Estimated by a model fitted to DFT

Q: What does ML-estimated r2SCAN+rVV10 give for cubic Ba3SnO(111) covered by fcc Rh(100)?
A: The work of separation W_sep is 2.9 J m⁻².

Q: What does ML-estimated r2SCAN+rVV10 give for tetragonal CuAu(110) covered by CsCl-type NdHg(111)?
A: The work of separation W_sep is 2.3 J m⁻².

Q: What does ML-estimated r2SCAN+rVV10 give for cubic LuS(100) covered by rhombohedral Pd20Te7(01-12)?
A: The work of separation W_sep is 2.3 J m⁻².

Q: What does ML-estimated r2SCAN+rVV10 give for tetragonal Zr2Si(211) covered by cubic Mo3Si(110)?
A: The work of separation W_sep is 4.2 J m⁻².

Task: estimate the ML-estimated r2SCAN+rVV10 result for Im-3m Ta(100) on Pm-3m NbRh3(111).
Answer: work of separation W_sep 4.9 J m⁻²

Q: What does ML-estimated r2SCAN+rVV10 give for a Cu(001) coating on O-terminated delafossite-type PtCoO2(0001) (remark: this method has passed no lab check, and failed one on pairs that react)?
A: The work of separation W_sep is 3.4 J m⁻².

Q: What does ML-estimated r2SCAN+rVV10 give for cubic Ag2O(100) covered by tetragonal CuAl2(101) (remark: this method failed a lab check: work of separation)?
A: The work of separation W_sep is 3.3 J m⁻².

Task: estimate the ML-estimated r2SCAN+rVV10 result for monoclinic NbAs2(001) covered by D022 NbGa3(101).
Answer: work of separation W_sep 2.6 J m⁻²

Task: estimate the ML-estimated r2SCAN+rVV10 result for I4/mmm TaNi2(112) on P63/mmc Mg(0001).
Answer: work of separation W_sep 2.9 J m⁻²

Q: What does ML-estimated r2SCAN+rVV10 give for tetragonal CuAl2(110) covered by face-centered cubic Ag(111)?
A: The work of separation W_sep is 2.3 J m⁻².

Q: What does ML-estimated r2SCAN+rVV10 give for cubic HfC(100) covered by rutile IrO2(110)?
A: The work of separation W_sep is 3.3 J m⁻².

Task: estimate the ML-estimated r2SCAN+rVV10 result for cubic BaS(100) covered by CrB-type TaB(001) (remark: this method failed a lab check: work of separation).
Answer: work of separation W_sep 1.7 J m⁻²